| Formula | Symmetry | Functional | Electron DOS mass m_de [m_e] |
|---|---|---|---|
| trigonal BiV₂Te₃I | P3m1 | ML-r2SCAN | 2.36 |
| Rb15Ti3Co2Br30 | Immm | ML-r²SCAN+U | 7.0 |
| tetragonal Cs₂ZnAuF₆ | I4/mmm | ML-r²SCAN+U | 9.5 |
| monoclinic RbNaHfSe₃ | C2/c | ML-r²SCAN+rVV10 | 1.98 |
| rhombohedral Ba₃TeSeS | R3c | ML-r²SCAN+rVV10 | 0.97 |
| tetragonal LuZnAsO | P4/nmm | ML-r2SCAN | 0.92 |
| La2CePuN4Cl2 | C2/m | ML-r2SCAN | 10.5 |
| Li2CaF4 | I422 | ML-r²SCAN+rVV10 | 0.67 |
| monoclinic Rb₂Cr₂Co₂NiSn₃F₂₁ | C2/m | ML-r²SCAN+U | 8.2 |
| triclinic Ca₅Mg₁₄NiIr₂O₂₄ | P1̄ | ML-r2SCAN | 8.5 |
| trigonal Ca₂H₂O | P3̄m1 | ML-r2SCAN | 1.54 |
| Mn2V3Te(AsO4)6 | P1 | ML-r²SCAN+U | 8.5 |
| CdFe2VO4 | C2/c | ML-r²SCAN+U | 0.56 |
| tetragonal SnCSi₂ | I4̄2d | ML-r2SCAN | 0.58 |
| defect pyrochlore CsTaTeO₆ | Imma | ML-r2SCAN | 0.74 |
| monoclinic FeZr₂O₅ | C2/c | ML-r²SCAN+U | 4.0 |